A fitted model's guesses for known or invented materials (not calculations):

ML-r2SCAN and r2SCAN+rVV10 predicts that HgAl2S4 (Pc) has a static permittivity of 10.

ML-DFT (r2SCAN) gives Cs24Pr7YSb16O48 (P-3m1) a static permittivity of 11.

ML-r2SCANh gives CuHfO3 (P-1) a static permittivity of 14.

ML-r2SCAN+U and HSE06 gives Mg5V3O8 (R-3m) a static permittivity of 9.

ML-r2SCAN and r2SCAN+rVV10 predicts that Ag2InGaS4 (I-4) has a static permittivity of 9.

ML-DFT (r2SCAN) predicts that CdAg6Hg3As2Se12 (I-4) has a static permittivity of 18.

ML-DFT (r2SCAN) predicts that NiGe2F6 (I-4) has a static permittivity of 10.

ML-r2SCAN and r2SCAN+rVV10 predicts that C11H9CuN2O6P (P-1) has a static permittivity of 4.5.

ML-hybrid DFT (HSE06) gives K3PaSi2O8 (P-3m1) a static permittivity of 11.

ML-DFT (r2SCAN) gives ScNbCo2Sb2 (Pmn2_1) a static permittivity of 28.

ML-DFT (r2SCAN) predicts that K2Mg(N3)4 (C2/m) has a static permittivity of 5.8.

ML-r2SCAN and r2SCAN+rVV10 gives KSbS2 (C2/c) a static permittivity of 14.

ML-DFT (r2SCAN) predicts that Na16Ge7WO24 (P2_1/m) has a static permittivity of 9.

ML-DFT (r2SCAN) predicts that CsK3Sb4O12 (P-1) has a static permittivity of 9.

ML-r2SCAN+U and HSE06 predicts that KCaFeO3 (Cmce) has a static permittivity of 10.

ML-DFT (r2SCAN) gives K2SrMgPa2Ta4O18 (P-1) a static permittivity of 26.